Estimates, from a fitted model

# ML-estimated energy gap [electron volts]; ML-estimated point of fusion [K]; ML-estimated Debye characteristic temperature [K]; ML-estimated indentation hardness [GPa]
S6Br2O11: 3.56, 319, 187, 1.42
SrNaSbSe3: 1.73, 990, 192, 1.22
Hf0.9Zr0.1O2: 5.53, 2731, 482, 10.7
K2Ga2GeSe6: 2.31, 948, 182, 1.98
Na4PbSe3: 1.86, 1102, 212, 0.85
Zn0.08Hg0.92Te: 0.14, 904, 141, 0.392
La0.99Ce0.01I3: 3.26, 1053, 144, 0.81
Sc0.95In0.05F3 (Pm-3m, no. 221): 8.92, 1779, 464, 2.76
Co(ClO3)2 (P21, no. 4): 4.65, 489, 275, 2.13
Er0.04Tm0.96CrO3: 3.25, 2627, 525, 13.5
Re3Se4I: 1.45, 1185, 146, 2.09
CaB2Se4: 2.76, 1056, 243, 2.85
Ga0.98In0.02P: 2.26, 1611, 437, 8.7
Al0.07Ga0.93As: 1.50, 1394, 342, 6.5
NaSr3SbO6: 4.21, 2034, 413, 5.4
K2.13Rb0.87SmAs2S8: 2.28, 918, 198, 1.19